Properties predicted by machine learning for materials that may not exist (not first-principles results)

Within ML-r2SCAN+rVV10 with HSE06 band edges, the CdSiAs2(110)/CaSO4(001) heterojunction is found to have a VBM of CdSiAs2 relative to CaSO4 of 3.7 eV.
Within ML-r2SCAN+rVV10 with HSE06 band edges, the AlN(10-10)/monoclinic ZrO2(11-1) heterojunction is found to have a VBM of AlN relative to ZrO2 of 1.1 eV.
Within ML-r2SCAN+rVV10 with HSE06 band edges, the Cs2TeCl6(100)/CuInSe2(110) heterojunction is found to have a VBM of Cs2TeCl6 relative to CuInSe2 of -1.8 eV.
the BP(110)/ZnIn2Te4(100) heterojunction was studied in ML-r2SCAN+rVV10 with HSE06 band edges, where its VBM of BP relative to ZnIn2Te4 equals -0.2 eV.
the BaO2(001)/FeSe2(001) heterojunction was studied in ML-r2SCAN+rVV10 with HSE06 band edges, where its VBM of BaO2 relative to FeSe2 equals -1.0 eV.
Within ML-r2SCAN+rVV10 with HSE06 band edges, P63mc ZnO(11-20) on Pnnm OsSb2(101) is found to have a VBM of ZnO relative to OsSb2 of -2.1 eV.
Within ML-r2SCAN+rVV10 with HSE06 band edges, the SiO2(001) (P4_12_12)/Ba3P2O8(0001) heterojunction is found to have a VBM of SiO2 relative to Ba3P2O8 of -1.9 eV.
the La4Ti3O12(01-12)/GaAs(100) heterojunction was studied in ML-r2SCAN+rVV10 with HSE06 band edges, where its VBM of La4Ti3O12 relative to GaAs equals -3.4 eV.
P213 OsSi(100) on I4/mmm Na2HgO2(001) was studied in ML-r2SCAN+rVV10 with HSE06 band edges, where its VBM of OsSi relative to Na2HgO2 equals 1.6 eV.
Within ML-r2SCAN+rVV10 with HSE06 band edges, I-43m Li3NbO4(110) on P-4m2 HgCdTe2(001) [zincblende (100)] is found to have a VBM of Li3NbO4 relative to HgCdTe2 of -2.7 eV.
Within ML-r2SCAN+rVV10 with HSE06 band edges, the TiO2(101) (P4_2/mnm)/TiS3(001) heterojunction is found to have a VBM of TiO2 relative to TiS3 of -1.4 eV.
the NaInSe2(10-14)/BaSnO3(110) heterojunction was studied in ML-r2SCAN+rVV10 with HSE06 band edges, where its VBM of NaInSe2 relative to BaSnO3 equals 2.2 eV.
Pmn21 Cu2ZnSiS4(010) on P-4m2 CdZnTe2(112) [zincblende (110)] was studied in ML-r2SCAN+rVV10 with HSE06 band edges, where its VBM of Cu2ZnSiS4 relative to CdZnTe2 equals -0.4 eV.
the Si2CN4(100)/CsF(100) heterojunction was studied in ML-r2SCAN+rVV10 with HSE06 band edges, where its VBM of Si2CN4 relative to CsF equals 1.3 eV.
Within ML-r2SCAN+rVV10 with HSE06 band edges, the La2O2Te(102)/BiOCl(001) heterojunction is found to have a VBM of La2O2Te relative to BiOCl of 3.8 eV.
the FeSi(110)/Ga4GeO8(001) heterojunction was studied in ML-r2SCAN+rVV10 with HSE06 band edges, where its VBM of FeSi relative to Ga4GeO8 equals 2.9 eV.